Predictions of a model fitted to DFT for real and hypothetical materials (not first-principles results).

Calculations on MoPb3O6 [C2/m] with ML-r2SCAN meta-GGA yield an average lattice thermal conductivity κ_L at 300 K without isotope scattering (Boltzmann transport equation, r2SCAN) of 0.94 W/m-K.